Ag4AlIn2Mg [P4mm] | ML-r²SCAN | absorption cross section per particle volume (C_abs/V) for a small sphere immersed in water, 700 to 1350 nm 2.90 μm²/μm³
Au2InPd3 [Cmmm] | ML-r²SCAN | ε2 at 0.75 eV excluding the intraband (Drude) term 34.5
OsSc6Zn2 [P-62m] | ML-r²SCAN | reflectivity at 633 nm 50.1 %
chalcopyrite BeP2Sn, phosphorus-on-tin antisite defect (P_Sn) | ML-r2SCAN with HSE06 band edges (remark: further charges may be stable) | Ec − ε(+/0) 0.38 eV
HfCu2 [P63/mmc] | ML-r²SCAN | width of the widest forbidden frequency range between phonon bands 4 cm^-1
Sr2Zr3O8 [P-1] | ML-r2SCAN+U | vibrational free energy at 298 K 33 meV/atom
Mn3Fe2S8O4 [P422] | ML-r2SCAN+U | largest atomic magnetic moment 3.9 Bohr magnetons
Dy2InNi2 [I-42d] | ML-r²SCAN | ε2 at 3 eV excluding the intraband (Drude) term 11.5
Fddd TiSi2(001) on P63/mmc AuSn(10-10) | ML-r2SCAN+rVV10 | minimum interfacial distance 2.55 Å
Fe2SbSe2Te5Y6 [C2/m] | ML-r2SCAN+rVV10 | lowest volume plasmon energy Ep 16.4 eV
Ba3F2Mg [Cmmm] | ML-r²SCAN | incompressibility K 27 GPa
CuLa2Pd5 [I4mm] | ML-r²SCAN | reflectivity at 633 nm 49.0 %
ErF15Zr3 [R-3c] | ML-r2SCAN+U | vibrational free energy at 200 K 41.3 meV/atom
BiISe [F-43m] | ML-r²SCAN | formation energy E_f calculated with spin–orbit coupling (SOC) -0.39 eV per atom
FeMg3Pd9Si5 [P-62m] | ML-r²SCAN | reflectivity at 550 nm 55.9 %
Cl6Hg6N6STe2 [C2/m] | ML-r2SCAN + SOC | conduction-band spin-splitting coefficient α 0.0000 eV Å
Ge2NiTh [Cmcm] | ML-r²SCAN | lowest free-carrier plasma energy 2.75 eV
C6H12Br2I4NiO2 [P21/c] | ML-r2SCAN+rVV10 shifted to the HSE06 gap | photon energy at which the direct absorption coefficient reaches 10 μm⁻¹ 3.46 eV
GaMnZn2 [F-43m] | ML-r²SCAN | spin polarisation of the current 53 %
RuTa3(PO4)6 [R3] | ML-r²SCAN | electron effective mass along [001] 12.8 mₑ
CuF4K2O3S [P1] | ML-r²SCAN | largest atomic magnetic moment 0.69 Bohr magnetons
LaOPt2Sn [P4/nmm] | ML-r2SCAN+rVV10 | unscreened Drude plasma energy 4.06 eV
Sr2LaIr3Ga4 [P-4m2] | ML-r²SCAN | absorption cross section per particle volume (C_abs/V) for a small sphere immersed in water, 700 to 1350 nm 5.73 μm²/μm³
O3PdPtSe [C2/c] | ML-r2SCAN+U | net magnetic moment μ 0.000 μ_B/atom